At the ML-r2SCAN+rVV10 level, IrAs3(110) [Im-3] on a Ge(110) [Fd-3m] substrate shows a shortest interfacial contact distance of 2.4 angstrom. At the ML-r2SCAN+rVV10 level, TaN(10-11) [P-6m2] on a HfTe2(0001) [P-3m1] substrate shows a shortest interfacial contact distance of 2.8 angstrom. At the ML-r2SCAN+rVV10 level, Sc2O3(100) [Ia-3] on a Cu2O(111) [Pn-3m] substrate shows a shortest interfacial contact distance of 1.8 angstrom. According to ML-r2SCAN+rVV10, Fm-3m Li2S(110) on P4/nmm LaCuOSe(100) has a shortest interfacial contact distance of 1.9 angstrom. According to ML-r2SCAN+rVV10, Pm-3m MgPd(111) on P63/m Ti3Se4(10-10) has a shortest interfacial contact distance of 2.5 angstrom. At the ML-r2SCAN+rVV10 level, V2AlC(0001) [P63/mmc] on a MgCu2(100) [Fd-3m] substrate, lattice match 3 shows a shortest interfacial contact distance of 2.5 angstrom. According to ML-r2SCAN+rVV10, FeAl3Si2(001) [Pbcn] on a PrCd(111) [Pm-3m] substrate has a shortest interfacial contact distance of 2.7 angstrom. According to ML-r2SCAN+rVV10, MoP(10-10) [P-6m2] on a SnO2(101) [P42/mnm] substrate has a shortest interfacial contact distance of 1.6 angstrom. According to ML-r2SCAN+rVV10, LaSn3(110) [Pm-3m] on an YSb(100) [Fm-3m] substrate has a shortest interfacial contact distance of 3.0 angstrom. According to ML-r2SCAN+rVV10, CuGaSe2(110) [I-42d] on a ZrO2(110) [Pca21] substrate has a shortest interfacial contact distance of 1.9 angstrom. According to ML-r2SCAN+rVV10, P3m1 CuScS2(11-20) on F-43m BeS(111)B, fit 2 has a shortest interfacial contact distance of 2.0 angstrom. At the ML-r2SCAN+rVV10 level, Gd2O3(110) [Ia-3] on a K3OI(110) [Pm-3m] substrate, lattice match 2 shows a shortest interfacial contact distance of 2.2 angstrom.